# A fitted model's guesses for materials that may not exist

[ML-DFT-r2SCAN] Sc₃Mg in contact with ZrO₂, with 2 interfacial O atoms per nm² (remark: a learned potential made the glass): unrelaxed Wad = 4.58 J/m^2
[ML-DFT-r2SCAN] crystalline TaC in contact with Al₂O₃, with 2 interfacial O atoms per nm² (remark: a learned potential made the glass): unrelaxed Wad = 3.17 J/m^2
[ML-DFT-r2SCAN] crystalline Ag₃Cu in contact with ZrO₂, with 2 interfacial O atoms per nm² (remark: a learned potential made the glass): unrelaxed Wad = 1.87 J/m^2
[ML-DFT-r2SCAN] largely disordered CaTi in contact with HfO₂, with 2 interfacial O atoms per nm² (remark: a learned potential made the glass): unrelaxed Wad = 3.82 J/m^2
[ML-DFT-r2SCAN] Bi₃Lu in contact with ZrO₂ (remark: a learned potential made the glass): unrelaxed Wad = 1.48 J/m^2
[ML-DFT-r2SCAN] largely disordered Pt₃La in contact with ZrO₂ (remark: a learned potential made the glass): unrelaxed Wad = 3.05 J/m^2
[ML-DFT-r2SCAN] Mo3Nb on amorphous ZrO2 (remark: a learned potential made the glass): unrelaxed Wad = 3.01 J/m^2
[ML-DFT-r2SCAN] Cd₃Fe in contact with HfO₂ (remark: a learned potential made the glass): unrelaxed Wad = 0.60 J/m^2
[ML-DFT-r2SCAN] LuSn in contact with HfO₂ (remark: a learned potential made the glass): unrelaxed Wad = 2.70 J/m^2
[ML-DFT-r2SCAN] La3Ir on amorphous SiO2 (remark: a learned potential made the glass): unrelaxed Wad = 2.54 J/m^2
[ML-DFT-r2SCAN] YBa on amorphous HfO2 (remark: a learned potential made the glass): unrelaxed Wad = 2.69 J/m^2
[ML-DFT-r2SCAN] Ti3Lu on amorphous HfO2 (remark: a learned potential made the glass): unrelaxed Wad = 4.11 J/m^2
[ML-DFT-r2SCAN] CoNi in contact with HfSiO₄, with 2 interfacial O atoms per nm² (remark: a learned potential made the glass): unrelaxed Wad = 1.28 J/m^2
[ML-DFT-r2SCAN] crystalline Ru3Pt on amorphous HfSiO4 with 4.5 O/nm² between them (remark: a learned potential made the glass): unrelaxed Wad = 0.95 J/m^2
[ML-DFT-r2SCAN] PbTa in contact with ZrO₂, with 7 interfacial O atoms per nm² (remark: a learned potential made the glass): unrelaxed Wad = 2.37 J/m^2
[ML-DFT-r2SCAN] Ru3Ag on amorphous HfO2 (remark: a learned potential made the glass): unrelaxed Wad = 1.04 J/m^2